Properties predicted by machine learning (not calculations).

ML-r2SCAN run on TiTaPd4 in #123 finished: elastic constant (C13) = 140 GPa
ML-r2SCAN+rVV10 run on Sr2SiS4 in #62, at 300 K finished: isochoric heat capacity = 1.35 MJ/(m³ K)
ML-r2SCAN+rVV10 and r2SCAN run on Hf2Ti3HgS18 in #115 finished: largest thickness coupling k2 = 0.47 %
ML-r2SCAN run on MnSn2Te4 in Cmmm finished: states at Fermi level = 0.399 per eV per atom
ML-r2SCAN+rVV10 and r2SCAN run on Ga2Te3 in #9 finished: size of hydrostatic d = 2.43 pC/N
ML-r2SCAN run on LiMgPaSeS3 in #2 finished: electron density of states mass = 14.3 m_e
ML-r2SCAN run on SrCdPF in #129 finished: predicted least direct gap slope with log volume = -2.29 eV
ML-r2SCAN run on KSrPO4 in #19 finished: electron Frohlich coupling = 3.16